Values estimated by a neural network for known or invented materials

We ran ML-r2SCAN meta-GGA on C5F3O7Pb in Cmc21, #36 and found that its maximum piezoelectric energy-harvesting figure of merit (FOM) is 1.05 GPa. When Cl3CuK in P6122, #178 is calculated with ML-r2SCAN+rVV10 and HSE06, the maximum piezoelectric energy-harvesting figure of merit (FOM) is 0.03 GPa.